Estimates for ideal, clean interfaces

formula & method & remark & work of separation [J/m²] \\
\hline
I4/mmm HfH2(112) on P63/mmc Ta2AlC(0001) & ML-estimated r²SCAN+rVV10 & - & 3.02 \\
tetragonal TaTe$_4$ (100)/antiperovskite Ti$_3$InN (100) interface & ML-estimated r²SCAN+rVV10 & - & 2.15 \\
C2/m Ni3Sn4(001) on I-4 Cu2ZnGeTe4(001) & ML-estimated r²SCAN+rVV10 & this method failed a lab check: work of separation & 1.37 \\
P63mc CdSe(11-20) on I41/a SrMoO4(112) & ML-estimated r²SCAN+rVV10 & - & 0.51 \\
cubic LaNi$_2$ (110)/cubic ScPt (110) interface & ML-estimated r²SCAN+rVV10 & - & 2.57 \\
AlF$_3$ (11−20) with a CuPd (110) overlayer & ML-estimated r²SCAN+rVV10 & this method failed a lab check: a work of adhesion's change between two substrates & 0.33 \\
P-6m2 WC(10-10) on P63/mmc Lu(10-11) & ML-estimated r²SCAN+rVV10 & - & 4.33 \\
orthorhombic Ni$_3$B (011)/AlB2-type ThNi$_2$ (10-11) interface & ML-estimated r²SCAN+rVV10 & - & 3.91 \\
tetragonal TiH$_2$ (101)/tetragonal Ni$_2$B (110) interface & ML-estimated r²SCAN+rVV10 & - & 3.23 \\
tetragonal V$_3$B$_2$ (110)/cubic ZrRh$_3$ (100) interface & ML-estimated r²SCAN+rVV10 & - & 5.64 \\
fcc Pd (111)/MoSi2-type TaNi$_2$ (110) interface & ML-estimated r²SCAN+rVV10 & - & 4.86 \\
Im-3m W(100) on P63/mmc TaS2(0001) & ML-estimated r²SCAN+rVV10 & - & 2.9 \\
hexagonal Co (0001)/rock-salt InTe (110) interface & ML-estimated r²SCAN+rVV10 & - & 1.87 \\
Pm-3m NdCd(110) on R-3c LaAlO3(11-20) & ML-estimated r²SCAN+rVV10 & this method failed a lab check: work of separation & 1.79 \\
Fm-3m YP(100) on C2/m As2Te3(001) & ML-estimated r²SCAN+rVV10 & this method failed a lab check: work of separation & 0.59 \\
tetragonal Zr$_2$Si (001)/hexagonal Tc (0001) interface & ML-estimated r²SCAN+rVV10 & - & 4.32 \\
fcc Pb (100)/rhombohedral NaYS$_2$ (10-14) interface & ML-estimated r²SCAN+rVV10 & this method failed a lab check: work of separation & 0.45 \\
Cmcm Y3Ge4(001) on Fm-3m BaF2(111) & ML-estimated r²SCAN+rVV10 & this method failed a lab check: work of separation & 1.01 \\
hexagonal Nd (0001)/cubic BaF$_2$ (111) interface & ML-estimated r²SCAN+rVV10 & this method failed a lab check: work of separation & 0.63 \\
orthorhombic TiSi (001)/cubic Ca$_3$SnO (100) interface & ML-estimated r²SCAN+rVV10 & this method failed a lab check: work of separation & 1.27 \\
monoclinic AlNbO$_4$ (20-1)/orthorhombic Rb$_2$S$_3$ (010) interface & ML-estimated r²SCAN+rVV10 & - & 0.62 \\
P4/mmm CuAu(110) on Pnma SrZnO2(101) & ML-estimated r²SCAN+rVV10 & this method failed a lab check: work of separation & 1.22 \\
Im-3m Ta(110) on Fd-3m SrPd2(111) & ML-estimated r²SCAN+rVV10 & - & 2.62 \\
Fm-3m KF(100) on Fm-3m PbSe(110) & ML-estimated r²SCAN+rVV10 & - & 0.27 \\